Machine-learning estimates, not calculations

According to ML-HSE06, an extra, interstitial Be atom beside substitutional C on the Si sublattice in low quartz (SiO2) has a binding energy (positive if they attract) (Fermi level at mid-gap) of 0.95 eV.
According to surrogate HSE06, the nearest-neighbour pair of substitutional In on the Hf site and Mn occupying one Hf site in monoclinic HfO2 (P21/c) has a reaction energy gain for In_Hf(-1) + Mn_Hf(-1) → In_Hf–Mn_Hf(-2) of -0.06 eV.
At the ML-predicted HSE06 level, substitutional La on the Al site next to the Al-on-O substitution in sapphire (Al2O3) shows a pair binding energy for a Fermi level at mid-gap of 1.53 eV.
According to surrogate HSE06, a nearest-neighbor pair of a Na_i interstitial and interstitial fluorine in diamond cubic Si has a binding energy of the neutral pair of 1.5 eV.